- triclinic SrPtH2Cl8 in P-1: ML-r2SCAN+rVV10 shifted to the HSE06 gap Δn (long-wavelength limit) 0.10
- triclinic C7Cs6Cl2O3S in P-1: ML-r2SCAN+rVV10 shifted to the HSE06 gap Δn (long-wavelength limit) 0.13
- B2S3 in Cc: ML-r2SCAN shifted to the HSE06 gap Δn (long-wavelength limit) 0.08
- orthorhombic La8In3Fe4BO24 in Pmm2: ML-r2SCAN shifted to the HSE06 gap Δn (long-wavelength limit) 0.025
- Fe2(TiO3)Cl2 in P21/m: ML-r2SCAN+U+rVV10 shifted to the HSE06 gap Δn (long-wavelength limit) 0.09
- rhombohedral Cs2SnGe3I6Br4 in R3: ML-r2SCAN+rVV10 shifted to the HSE06 gap Δn (long-wavelength limit) 0.06
- tetragonal NaSmHfO4 in P4/nmm: ML-r2SCAN shifted to the HSE06 gap Δn (long-wavelength limit) 0.03
- tetragonal Na5TcO2Te in P4/mmm: ML-r2SCAN shifted to the HSE06 gap Δn (long-wavelength limit) 0.08